| Crystal | Space group | Method | Phonon free energy at 50 K [meV/atom] |
|---|---|---|---|
| orthorhombic Zr6Cr2CN5 | Cmmm, orthorhombic | ML-r²SCAN | 62 |
| PtBSe3 | C2/m | ML-r2SCAN+rVV10 | 47 |
| rhombohedral InBiF6 | R-3, rhombohedral | ML-r2SCAN+U | 40 |
| orthorhombic SrCdTi2O6 | Pmc21, orthorhombic | ML-r²SCAN | 60 |
| monoclinic CdCO2 | P21/c, monoclinic | ML-r²SCAN | 92 |
| tetragonal CdBeS2 | P-4m2, tetragonal | ML-r²SCAN | 50 |
| triclinic Ag2HgGeSe4 | P-1, triclinic | ML-r2SCAN+rVV10 | 20 |
| rhombohedral CdAg3Sb3F12 | R-3, rhombohedral | ML-r²SCAN | 35 |
| tetragonal LiMn3O6 | I41/amd, tetragonal | ML-r²SCAN | 77 |
| monoclinic BaAgScTe3 | Cm, monoclinic | ML-r2SCAN+rVV10 | 18 |
| orthorhombic Ca2ZnAsP | Cmc21, orthorhombic | ML-r²SCAN | 32 |
| Y2RuPdC | P4/mmm | ML-r²SCAN | 38 |
| Na14Zn2O9 | P-3 | ML-r²SCAN | 47 |
| monoclinic Sr2Mn(PO4)2 | C2/m, monoclinic | ML-r²SCAN | 81 |
| GaSnTe | R-3m | ML-r2SCAN+rVV10 | 22 |
| monoclinic Fe5Si4 | P21/c, monoclinic | ML-r²SCAN | 50 |
| Sc2CoCrO6 | R-3 | ML-r2SCAN+U | 74 |
| C8H15N3O2S | P-1 | ML-r2SCAN+U | 208 |
| tetragonal LiSrB2 | P4/mmm, tetragonal | ML-r²SCAN | 70 |
| tetragonal Y2GeO4 | P4/ncc, tetragonal | ML-r²SCAN | 57 |
| monoclinic AgC2O3N2H3 | P21/m, monoclinic | ML-r²SCAN | 166 |
| CdPdO2 | Pmna | ML-r²SCAN | 55 |
| tetragonal MgBr2 | I41/acd, tetragonal | ML-r2SCAN+rVV10 | 26 |
| trigonal Nd2O2Se | P-3m1, trigonal | ML-r²SCAN | 43 |
| tetragonal Li3CuS2 | I41/a, tetragonal | ML-r²SCAN | 47 |
| rhombohedral K3(SiO3)Cl | R-3c, rhombohedral | ML-r²SCAN | 55 |
| orthorhombic Ba2FeS3 | Pnma, orthorhombic | ML-r2SCAN+rVV10 | 30 |
| monoclinic CaV2(IrO4)3 | C2, monoclinic | ML-r2SCAN+U | 72 |
| YRhF6 | R-3 | ML-r²SCAN | 52 |
| triclinic K2MnSnCl6 | P-1, triclinic | ML-r2SCAN+U+rVV10 | 22 |
| ZnAu2F8 | P21/c | ML-r²SCAN | 50 |
| rhombohedral Ba2SrB6O12 | R-3c, rhombohedral | ML-r²SCAN | 105 |